Rough figures, taken from calculations and perturbed at random

| Formula | Symmetry | Case | Method | Remark | Result |
|---|---|---|---|---|---|
| h-boron nitride | No. 194 | Al incorporated on the B sublattice next to B on the N site (Al_{B}–B_{N}) | approximate hybrid DFT (HSE06) | - | transition level above valence band (-1/-2) 4.63 eV |
| α-quartz SiO2 | P3221 | N on O's site next to interstitial H | approximate hybrid DFT (HSE06) | - | binding energy (positive if they attract) (N_O(-1) + H_i(+1) → N_O–H_i(0)) 3.52 eV |
| InGaZnO4 | P2/m | Hf on In's site next to Hf on In's site, an ordered alloy | approximate hybrid DFT (HSE06) | - | binding energy (positive if they attract) (Hf_In(+1) + Hf_In(+1) → Hf_In–Hf_In(+2)) 0.23 eV |
| beta-gallium oxide | - | Hf incorporated on the Ga sublattice next to Sn incorporated on the Ga sublattice (Hf_{Ga}–Sn_{Ga}) | approximate hybrid DFT (HSE06) | at or just beyond a band edge in HSE06 | transition level above valence band (+2/0) 4.28 eV |
| bixbyite In2O3 | Ia-3 | Al on In's site next to Si on In's site | approximate hybrid DFT (HSE06) | - | binding energy (positive if they attract) (Fermi level at the conduction band's bottom) 0.01 eV |
| rhombohedral lanthanum aluminate | - | Ca incorporated on the La sublattice next to the O vacancy (Ca_{La}–V_{O}) | approximate hybrid DFT (HSE06) | - | transition level above valence band (0/-1) 4.44 eV |
| zinc telluride | - | Al incorporated on the Zn sublattice next to Cl incorporated on the Te sublattice (Al_{Zn}–Cl_{Te}) | approximate hybrid DFT (HSE06) | the host may rearrange around Al_Zn–Cl_Te(0); Al_Zn–Cl_Te(-2) can rearrange into a lower defect; the host may rearrange around Al_Zn–Cl_Te(-2); Al_Zn–Cl_Te can rearrange into a lower defect | transition level above valence band (0/-2) 2.19 eV |
| aluminum nitride | - | Be incorporated on the Al sublattice next to Ti incorporated on the Al sublattice (Be_{Al}–Ti_{Al}) | approximate hybrid DFT (HSE06) | - | binding energy (positive if they attract) (Be_Al(0) + Ti_Al(+1) → Be_Al–Ti_Al(+1)) 0.1 eV |
| HfSiO4 | I41/amd | N on O's site next to N on O's site | approximate hybrid DFT (HSE06) | - | binding energy (positive if they attract) (N_O(0) + N_O(0) → N_O–N_O(0)) 1.41 eV |
| argutite (germanium dioxide) | - | Si incorporated on the Ge sublattice next to the Ge vacancy (Si_{Ge}–V_{Ge}) | approximate hybrid DFT (HSE06) | Si_Ge–v_Ge can rearrange into a lower defect; v_Ge can rearrange into a lower defect | binding energy (positive if they attract) (Si_Ge(0) + v_Ge(-2) → Si_Ge–v_Ge(-2)) 0.15 eV |
| silicon | - | substitutional Au next to substitutional P (Au_{Si}–P_{Si}) | approximate hybrid DFT (HSE06) | - | binding energy (positive if they attract) (between neutral defects) 1.44 eV |
| indium phosphide | - | S incorporated on the P sublattice next to S incorporated on the P sublattice (S_{P}–S_{P}) | approximate hybrid DFT (HSE06) | - | binding energy (positive if they attract) (Fermi level at the conduction band's bottom) -0.06 eV |
| o-hafnium oxide | No. 29 | Sr incorporated on the Hf sublattice next to a H interstitial (Sr_{Hf}–Hᵢ) | approximate hybrid DFT (HSE06) | - | binding energy (positive if they attract) (Sr_Hf(-2) + H_i(+1) → Sr_Hf–H_i(-1)) 0.44 eV |
| molybdenite (molybdenum disulfide) | No. 194 | F incorporated on the S sublattice next to Ta incorporated on the Mo sublattice (F_{S}–Ta_{Mo}) | approximate hybrid DFT (HSE06) | - | binding energy (positive if they attract) (Fermi level at mid-gap) 0.5 eV |
| theta-Al2O3 | C2/m | F on O's site next to Hf on Al's site | approximate hybrid DFT (HSE06) | - | binding energy (positive if they attract) (F_O(+1) + Hf_Al(+1) → F_O–Hf_Al(+2)) -0.82 eV |
| magnesium oxide | - | Li incorporated on the Mg sublattice next to N incorporated on the O sublattice (Li_{Mg}–N_{O}) | approximate hybrid DFT (HSE06) | - | transition level above valence band (-1/-2) 3.4 eV |